None of the values below was calculated or measured; each is a machine-learned estimate of what the named method would yield. Some random noise has been added.

Q: What is the ML-r2SCAN relaxed adhesion energy (work per area to split the interface, minimized over which surface keeps the impurity) for CuZn(110) on TaSi2(11-21) (C40 structure) with 13.9 atoms of Zr per square nanometre where the two meet (remark: not checked against measurements)? A: 2.7 J/m2.
[ML-HSE06] The pair dissociation energy (energy needed to split the neutral pair into isolated neutral defects) for substitutional Al on the Ge site and substitutional F on the Ge site side by side in SiGe, ordered as zinc blende (the real alloy is random) is 1.0 eV.
With exchange and correlation described by ML-HSE06, the association energy (energy released on pairing, with all species neutral) for the 1NN complex of interstitial Hf with Ca on the Zn sublattice in zinc-blende ZnSe is 0.4 eV.
Question: For W occupying one Zn site directly beside an extra Mn atom between lattice sites in InGaZnO4, what is the binding energy (energy released when two neutral defects form a neutral pair) in ML-HSE06? Answer: 0.7 eV.
Question: For silicon containing Zn at an interstitial site attached to the dopant-decorated vacancy Te4V (remark: all defects neutral), what is the incremental interstitial binding energy in ML-HSE06? Answer: 0.2 eV.
Using ML-HSE06, we find that the pair binding energy (energy of the isolated neutral defects minus that of the neutral pair) for In at a site normally held by Si and W occupying one Si site on neighbouring sites in SiGe, ordered as zinc blende (the real alloy is random) is 0.4 eV.
ML-HSE06 puts the neutral-pair binding energy for the nearest-neighbour pair of one Pt atom in an interstitial position and C at a site normally held by Hf in hafnon, HfSiO4 at 4.6 eV.
This section concerns a pair of adjacent defects in SiGe, ordered as zinc blende (the real alloy is random) comprising substitutional vanadium on the Ge site and one N atom in place of a host Ge atom, whose neutral complex binding energy in ML-HSE06 is about 1.2 eV.
We report the ML-HSE06 binding energy (drop in energy from two distant neutral defects to one neutral pair) for a pair of adjacent defects in SiC (F-43m) comprising an extra Pd atom between lattice sites and one Sr atom in place of a host Si atom as about 3.2 eV.
ML-HSE06 | Al on the In sublattice with the N interstitial as its nearest neighbour in In2O3 (Ia-3) | neutral complex binding energy | about 0.89 eV
The ML-HSE06 number for the neutral-state binding energy of one Hf atom in place of a host Zn atom adjacent to an interstitial Mn atom in zinc-blende ZnSe is 1.1 eV.
Result for an extra C atom between lattice sites at the interface between Gd3Si5 and Ge(111) (remark: an idealized interface), ML-r2SCAN level, interfacial segregation energy (energy at the preferred interface site, taking the semiconductor interior as zero): -3.4 eV.
At the ML-r2SCAN level, the segregation energy (best interface site versus semiconductor bulk, negative values favour pile-up) for an extra Nb atom between lattice sites at the interface that Si(001) forms with Cu (remark: an idealized interface) is -1.3 eV.
